Learned estimates of DFT results for possibly hypothetical materials

Compound	Symmetry	Case	Theory	κL (avg., isotopically pure, 300 K, r2SCAN-BTE) [W/m-K]
Tm3O3(AsO4)	P2_1/c	temperature: 300	ML-r2SCAN	2.81